Rough figures, taken from calculations and perturbed at random

When the Ti-Al pair (Ti_Ga–Al_Ga) in beta-Ga2O3 (space group C2/m) is calculated with approximate HSE06, the association energy (neutral pair from neutral constituents, energy released on pairing) is 0.69 eV.

When the O-O pair (O_i–O_i) in β-Si3N4 (space group P6_3/m) is calculated with approximate HSE06 (remark: O_i–O_i can rearrange into a lower defect), the association energy (O_i^{-} + O_i^{0} ⇌ (O_i-O_i)^{-}, energy released on pairing) is 1.67 eV.

We ran approximate HSE06 on the Ti-Mg pair (Ti_Hf–Mg_Hf) in HfO2 (space group Pca2_1) (remark: the host may rearrange around Mg_Hf–Ti_Hf(+1); a lower state of Mg_Hf–Ti_Hf(+1) may be missing; the host may rearrange around Mg_Hf(+1)) and found that its association energy (Mg_Hf^{+} + Ti_Hf^{0} ⇌ (Mg_Hf-Ti_Hf)^{+}, energy released on pairing) is 0.79 eV.

We ran approximate HSE06 on the Ga-Cl pair (Ga_Zr–Cl_O) in baddeleyite (ZrO2) and found that its association energy (neutral pair from neutral constituents, energy released on pairing) is 5.96 eV.

When Si on Sb's site next to interstitial H in zinc-blende GaSb (space group F-43m) is calculated with approximate HSE06, the association energy (Si_Sb^{-} + H_i^{+} ⇌ (Si_Sb-H_i)^{0}, energy released on pairing) is 0.72 eV.

We ran approximate HSE06 on the H-vacancy pair (H_i–V_S) in 2H-WS2 and found that its association energy (V_S^{0} + H_i^{0} ⇌ (V_S-H_i)^{0}, energy released on pairing) is 2.16 eV.

When the Se-Mg pair (Se_P–Mg_In) in InP is calculated with approximate HSE06, the association energy (neutral pair from neutral constituents, energy released on pairing) is 2.13 eV.

When the vacancy-N pair (V_O–N_O) in hexagonal La2O3 is calculated with approximate HSE06 (remark: a level of N_O–v_O may be missing), the association energy (N_O^{-} + V_O^{2-} ⇌ (N_O-V_O)^{3-}, energy released on pairing) is -0.46 eV.